Machine-learning estimates, not calculations

{"compound": "β-Mo₂N (001)/cubic Fe (110) interface", "method": "ML-r2SCAN+rVV10", "work of separation (WoS) [J/m^2]": 3.75}
{"compound": "film of Li (110) on LaOBr (001)", "method": "ML-r2SCAN+rVV10", "remark": "this method failed a lab check: a work of adhesion's change between two substrates", "interfacial cleavage energy [J/m^2]": 0.44}
{"compound": "cubic MgPd (111)/cubic PbSe (111) interface", "method": "ML-r2SCAN+rVV10", "remark": "this method failed a lab check: work of separation", "work of separation (WoS) [J/m^2]": 1.42}
{"compound": "orthorhombic BaPbO₃ (001)/wurtzite-derived Zn₂PN₃ (100) interface", "method": "ML-r2SCAN+rVV10", "work of separation (WoS) [J/m^2]": 1.22}
{"compound": "F-43m GaAs(110) on I-42m Cu2ZnGeSe4(103)", "method": "ML-r2SCAN+rVV10", "work of separation (WoS) [J/m^2]": 0.67}
{"compound": "D03 Fe₃Al (100)/cubic NaCl (100) interface", "method": "ML-r2SCAN+rVV10", "remark": "this method failed a lab check: work of separation", "work of separation (WoS) [J/m^2]": 0.5}
{"compound": "trigonal Ta₂C (0001)/cubic NaF (100) interface", "method": "ML-r2SCAN+rVV10", "remark": "this method failed a lab check: work of separation", "work of separation (WoS) [J/m^2]": 0.42}
{"compound": "cubic ZnSe (111)A/rhombohedral KDyS₂ (0001) interface", "method": "ML-r2SCAN+rVV10", "work of separation (WoS) [J/m^2]": 0.35}
{"compound": "P63/mcm Sc5Ge3(10-10) on P4/mmm NbIr(110)", "method": "ML-r2SCAN+rVV10", "work of separation (WoS) [J/m^2]": 4}
{"compound": "antifluorite Rh₂P (110)/tetragonal HgCdTe₂ (112) [zincblende (110)] interface", "method": "ML-r2SCAN+rVV10", "remark": "this method failed a lab check: work of separation", "work of separation (WoS) [J/m^2]": 1.47}
{"compound": "Fm-3m LaMg3(100) on R-3c InBO3(10-14)", "method": "ML-r2SCAN+rVV10", "remark": "this method failed a lab check: work of separation", "work of separation (WoS) [J/m^2]": 2.01}
{"compound": "trigonal Tm₂O₂S (0001)/trigonal CaZn₂As₂ (101̄1) interface", "method": "ML-r2SCAN+rVV10", "work of separation (WoS) [J/m^2]": 0.69}